Estimates for ideal, clean interfaces

* Im-3m Ta (110)/R-3m Bi2Se3 (0001): ML-estimated r2SCAN+rVV10 (remark: this method failed a lab check: work of separation) work per unit area to separate the interface into two free surfaces 2.81 J m⁻²
* P4/mmm FePd (001)/F-43m ZnS (110): ML-estimated r2SCAN+rVV10 (remark: this method failed a lab check: work of separation) work per unit area to separate the interface into two free surfaces 1.86 J m⁻²
* P63/mmc Pt2Si3 (10-10)/P6/mmm YSi2 (10-10): ML-estimated r2SCAN+rVV10 work per unit area to separate the interface into two free surfaces 1.92 J m⁻²
* Pnnm RuAs2 (001)/4H SiC (0001)B: ML-estimated r2SCAN+rVV10 work per unit area to separate the interface into two free surfaces 3.36 J m⁻²
* Pm-3m RbCaF3(110) on I-42d CdSnAs2(110): ML-estimated r2SCAN+rVV10 work per unit area to separate the interface into two free surfaces 0.75 J m⁻²
* Pm-3n Nb3Pt (100)/Fm-3m PrH2 (110): ML-estimated r2SCAN+rVV10 work per unit area to separate the interface into two free surfaces 2.42 J m⁻²
* P-3m1 MgO2H2 (0001)/Pnma YScO3 (100): ML-estimated r2SCAN+rVV10 work per unit area to separate the interface into two free surfaces 0.79 J m⁻²
* Fd-3m Ge(100) on I-4 ZnAl2Se4(100): ML-estimated r2SCAN+rVV10 work per unit area to separate the interface into two free surfaces 0.86 J m⁻²
* C2/c BiVO4 (110)/P63/mmc BaAgSb (10-10): ML-estimated r2SCAN+rVV10 work per unit area to separate the interface into two free surfaces 0.9 J m⁻²
* Fm-3m Cu (111)/I4/mmm Sr4P2O (001): ML-estimated r2SCAN+rVV10 (remark: this method failed a lab check: work of separation) work per unit area to separate the interface into two free surfaces 1.21 J m⁻²
* Pmmn CuTe (001)/P63/mcm Zr5Si3 (10-10): ML-estimated r2SCAN+rVV10 work per unit area to separate the interface into two free surfaces 2.14 J m⁻²
* F-43m BAs(111)B on R3m ZrCl2(0001): ML-estimated r2SCAN+rVV10 work per unit area to separate the interface into two free surfaces 0.34 J m⁻²
* Pm-3m YB6 (110)/I-42d ZnGeAs2 (101): ML-estimated r2SCAN+rVV10 (remark: this method failed a lab check: work of separation) work per unit area to separate the interface into two free surfaces 1.4 J m⁻²
* Fm-3m Ag (100)/Pm-3m ScPd3 (100): ML-estimated r2SCAN+rVV10 work per unit area to separate the interface into two free surfaces 3.27 J m⁻²
* I41md NbAs(001) on R-3c Fe2O3(10-11): ML-estimated r2SCAN+rVV10 (remark: this method failed a lab check: work of separation) work per unit area to separate the interface into two free surfaces 3.57 J m⁻²
* I-4 Zr3Te (110)/Pnma LaGaO3 (001): ML-estimated r2SCAN+rVV10 (remark: this method failed a lab check: work of separation) work per unit area to separate the interface into two free surfaces 3.09 J m⁻²